# Estimates from a network trained on simulations for real and hypothetical materials (not calculations)

ML-r2SCAN+rVV10 gives CdRb2Cs2P2 [R-3m] an in-plane electron effective mass m*_ab of 0.33 m₀.
ML-DFT-r2SCAN gives LiGeIO6 [P312] an in-plane electron effective mass m*_ab of 0.51 m₀.
ML-DFT-r2SCAN predicts that Na2Ra6Ru2V2O17 [P63/mmc] has an in-plane electron effective mass m*_ab of 4.8 m₀.
ML-r2SCAN+rVV10 gives Cu2PoBr6 [R-3] an in-plane electron effective mass m*_ab of 0.51 m₀.
ML-DFT-r2SCAN gives DyH3Se3S6 [R3m] an in-plane electron effective mass m*_ab of 0.81 m₀.
ML-DFT-r2SCAN predicts that Zn3TeSe2 [P3m1] has an in-plane electron effective mass m*_ab of 0.142 m₀.
ML-r2SCAN+rVV10 predicts that TaURbS6 [P312] has an in-plane electron effective mass m*_ab of 17.5 m₀.
ML-DFT-r2SCAN predicts that Lu2Cu2O2CS [P4mm] has an in-plane electron effective mass m*_ab of 0.42 m₀.
ML-DFT-r2SCAN gives SiGe2O6 [P-31m] an in-plane electron effective mass m*_ab of 0.34 m₀.
ML-r2SCAN+rVV10 predicts that Bi4O4IBr3 [P4mm] has an in-plane electron effective mass m*_ab of 0.221 m₀.
ML-DFT-r2SCAN predicts that Mg2VBiO6 [R3] has an in-plane electron effective mass m*_ab of 3.5 m₀.
ML-r2SCAN+rVV10 gives Ca2SrAs2 [P-3m1] an in-plane electron effective mass m*_ab of 0.60 m₀.